Machine-learning estimates, not calculations

[surrogate hybrid DFT (HSE06)] rhombohedral LAO, As–Co defect pair (As_Al–Co_i) (remark: shallow levels aren't counted): (-2/-1) thermodynamic transition level above the valence band edge = 4.71 eV
[estimated hybrid DFT (HSE06)] zirconium orthosilicate (ZrSiO4) (I4_1/amd, tetragonal), Na–vacancy defect pair (Na_Si–V_O) (remark: shallow levels aren't counted): (-1/+1) thermodynamic transition level above the valence band edge = 1.7 eV
[ML-estimated hybrid DFT (HSE06)] HfSiO4 (I41/amd), B on Si's site next to Be on Hf's site (remark: shallow levels aren't counted): (-2/-1) thermodynamic transition level above the valence band edge = 2.16 eV
[surrogate hybrid DFT (HSE06)] cubic scandia, W–Cr defect pair (W_Sc–Cr_i) (remark: shallow levels aren't counted): (+2/+3) thermodynamic transition level above the valence band edge = 2.78 eV
[ML-hybrid DFT (HSE06)] monoclinic gallium(III) oxide, vacancy–Co defect pair (V_Ga–Co_i) (remark: shallow levels aren't counted): (+1/+2) thermodynamic transition level above the valence band edge = 0.99 eV
[surrogate hybrid DFT (HSE06)] baddeleyite-type hafnia, Al–vacancy defect pair (Al_Hf–V_Hf) (remark: shallow levels aren't counted): (-3/-1) thermodynamic transition level above the valence band edge = 2.05 eV
[ML-predicted hybrid DFT (HSE06)] corundum (aluminum oxide), F–K defect pair (F_O–K_i) (remark: shallow levels aren't counted): (0/+2) thermodynamic transition level above the valence band edge = 6.64 eV
[estimated hybrid DFT (HSE06)] diamond (carbon), C–Cu defect pair (C_i–Cu_i) (remark: shallow levels aren't counted): (-1/0) thermodynamic transition level above the valence band edge = 3.49 eV
[ML-predicted hybrid DFT (HSE06)] ordered Hf0.5Zr0.5O2 (Pc, monoclinic), Ba–F defect pair (Ba_Zr–F_O), chemically ordered alloy (remark: shallow levels aren't counted): (-3/-1) thermodynamic transition level above the valence band edge = 5.32 eV
[surrogate hybrid DFT (HSE06)] zincblende gallium(III) arsenide (F-43m, cubic), Ag–Se defect pair (Ag_Ga–Se_As) (remark: shallow levels aren't counted): (-1/0) thermodynamic transition level above the valence band edge = 0.29 eV
[surrogate hybrid DFT (HSE06)] disilicon dinitride oxide (Si2N2O) (Cmc2_1, orthorhombic), B–Mg defect pair (B_Si–Mg_Si) (remark: shallow levels aren't counted): (-3/-2) thermodynamic transition level above the valence band edge = 3.43 eV
[ML-predicted hybrid DFT (HSE06)] bixbyite In2O3 (Ia-3), K on In's site next to Ti on In's site (remark: shallow levels aren't counted): (0/+1) thermodynamic transition level above the valence band edge = 0.64 eV
[ML-predicted hybrid DFT (HSE06)] cuprite copper(I) oxide, Zn–Cr defect pair (Zn_Cu–Cr_i) (remark: shallow levels aren't counted): (+1/+2) thermodynamic transition level above the valence band edge = 0.65 eV
[ML-hybrid DFT (HSE06)] anatase (titania), C–N defect pair (C_O–N_i) (remark: shallow levels aren't counted): (+3/+5) thermodynamic transition level above the valence band edge = 2.28 eV
[ML-estimated hybrid DFT (HSE06)] diamond cubic silicon, C–Co defect pair (C_i–Co_i) (remark: shallow levels aren't counted): (-1/0) thermodynamic transition level above the valence band edge = 0.87 eV
[ML-predicted hybrid DFT (HSE06)] 4H-silicon carbide (P6_3mc, hexagonal), S–Be defect pair (S_C–Be_i) (remark: shallow levels aren't counted): (+1/+2) thermodynamic transition level above the valence band edge = 2.31 eV
[ML-estimated hybrid DFT (HSE06)] β-silicon nitride, Be–Lu defect pair (Be_Si–Lu_Si) (remark: shallow levels aren't counted): (-2/-1) thermodynamic transition level above the valence band edge = 1.77 eV
[ML-hybrid DFT (HSE06)] zincblende gallium(III) phosphide, K–N defect pair (K_Ga–N_P) (remark: shallow levels aren't counted): (-2/-1) thermodynamic transition level above the valence band edge = 0.89 eV
[ML-estimated hybrid DFT (HSE06)] wurtzite aluminum nitride (P6_3mc, hexagonal), Zn–Zn defect pair (Zn_Al–Zn_Al) (remark: shallow levels aren't counted): (-1/0) thermodynamic transition level above the valence band edge = 0.81 eV
[ML-hybrid DFT (HSE06)] zincblende Si0.5Ge0.5 (F-43m, cubic), substitutional H impurity at the Si site neighboring an interstitial vanadium atom, chemically ordered alloy (remark: shallow levels aren't counted): (0/+1) thermodynamic transition level above the valence band edge = 0.04 eV
[surrogate hybrid DFT (HSE06)] tungstenite (tungsten disulphide) (P6_3/mmc, hexagonal), substitutional Ga impurity at the W site neighboring an interstitial vanadium atom (remark: shallow levels aren't counted): (-1/0) thermodynamic transition level above the valence band edge = 0.55 eV
[ML-predicted hybrid DFT (HSE06)] germanium-I, Bi at a substitutional site neighboring an interstitial vanadium atom (remark: shallow levels aren't counted): (+1/+2) thermodynamic transition level above the valence band edge = 0.35 eV
[surrogate hybrid DFT (HSE06)] IGZO (InGaZnO4) (P2/m, monoclinic), Mg–Sr defect pair (Mg_Ga–Sr_Ga), chemically ordered alloy (remark: shallow levels aren't counted): (-1/0) thermodynamic transition level above the valence band edge = 0.82 eV
[estimated hybrid DFT (HSE06)] cubic BAs (F-43m), Al on B's site next to Ga on As's site (remark: shallow levels aren't counted): (-1/0) thermodynamic transition level above the valence band edge = 0.63 eV
[ML-estimated hybrid DFT (HSE06)] low quartz (silicon dioxide), vacancy–F defect pair (V_O–F_i) (remark: shallow levels aren't counted): (-1/+1) thermodynamic transition level above the valence band edge = 4.61 eV
[ML-predicted hybrid DFT (HSE06)] 2H-molybdenum disulphide, Ga–Ti defect pair (Ga_Mo–Ti_Mo) (remark: shallow levels aren't counted): (-3/-2) thermodynamic transition level above the valence band edge = 0.92 eV
[ML-hybrid DFT (HSE06)] zinc-blende AlAs (F-43m), Nb on Al's site next to interstitial Cl (remark: shallow levels aren't counted): (-1/0) thermodynamic transition level above the valence band edge = 1.44 eV
[estimated hybrid DFT (HSE06)] 2H-tungsten diselenide, Ba–C defect pair (Ba_W–C_i) (remark: shallow levels aren't counted): (-1/0) thermodynamic transition level above the valence band edge = 0.87 eV
[estimated hybrid DFT (HSE06)] periclase (magnesia), Cl–F defect pair (Cl_O–F_O) (remark: shallow levels aren't counted): (0/+2) thermodynamic transition level above the valence band edge = 6.15 eV
[ML-hybrid DFT (HSE06)] hexagonal gallium(III) nitride, substitutional Be impurity at the Ga site neighboring an interstitial vanadium atom (remark: shallow levels aren't counted): (0/+1) thermodynamic transition level above the valence band edge = 2.61 eV
[ML-hybrid DFT (HSE06)] rutile stannic oxide (P4_2/mnm, tetragonal), Hf–N defect pair (Hf_Sn–N_O) (remark: shallow levels aren't counted): (+2/+3) thermodynamic transition level above the valence band edge = 0.85 eV
[estimated hybrid DFT (HSE06)] ceria (CeO2), complex formed by substitutional silver on the cerium site and substitutional titanium on the cerium site (remark: shallow levels aren't counted): (0/+1) thermodynamic transition level above the valence band edge = 0.81 eV